Approximate values: calculated results with some random noise added.

For the E$_{rel}$ (As site, In$_{0.5}$Al$_{0.5}$As interior, main interface site = 0) of O replacing As or P at the interface of In$_{0.5}$Al$_{0.5}$As grown on InP(001) (1.43×10¹⁴ per cm²), approximate HSE06 yields -0.54 eV.
Approximate HSE06 predicts the pair binding energy (E$_{F}$ at the VBM, energy cost of separating the pair) for the V$_\text{N}$-H$_\text{i}$ associate in h-boron nitride to be 0.01 eV.
For the N$_\text{O}$-V$_\text{Ga}$ associate in beta-gallium oxide (remark: N_O–v_Ga can rearrange into a lower defect), the metastable (+3/+2) charge transition level below the CBM expected from approximate HSE06 is 0.95 eV.
Approximate r2SCAN+rVV10 with HSE06 band edges | a vertical GeH/BiTeBr heterostructure of monolayers (remark: unreliable, as it has next to no gap; this method failed a lab check: barrier for holes) | valence band offset E$_{v}$(BiTeBr) − E$_{v}$(GeH) | -1.49 eV
